monoclinic K3AcBi2S6 in C2/m by ML-r2SCAN+rVV10 → shear elastic modulus 24.7 GPa
CuTe on AlP(001) by ML-r2SCAN → interfacial energy 0.73 J/m2
Zn0.8125Cd0.1875S0.25Se0.75/Si0.46875Ge0.5Sn0.03125 interface on Si0.75Ge0.25(001) by ML-HSE06 with spin–orbit coupling (remark: this method failed a lab check) → VBM of Zn0.8125Cd0.1875S0.25Se0.75 relative to Si0.46875Ge0.5Sn0.03125 -1.18 eV
orthorhombic SrP2 in Pna21, (100) surface by ML-r2SCAN → ionization potential (IP) 3.26 eV
RbF(100) grown on ZnGeN2(010) by ML-r2SCAN+rVV10 with HSE06 band edges → VBM of RbF relative to ZnGeN2 -3.70 eV
tetragonal Ba2InF7 in P4/mbm by ML-r2SCAN → mh* 9.6 mₑ
Cs2O(0001) on a TiC(100) substrate by ML-r2SCAN+rVV10 (remark: this method failed a lab check) → work of interfacial separation 0.45 J/m2
orthorhombic FrAgICl in Pnnm by ML-r2SCAN+rVV10 → estimated bandgap energy 2.61 eV
Cd/AlN(000-1) by ML-r2SCAN → interfacial energy 1.74 J/m2
Ti3Te4 in C2/c by ML-vdW-DF3-opt2 → E_form -0.73 eV/atom
rhombohedral ScTaCu2AsN in R-3m by ML-r2SCAN → shear elastic modulus 75 GPa
rhombohedral C7H3N3O4 in R-3 by ML-r2SCAN+rVV10 → CBM effective mass 6.9 mₑ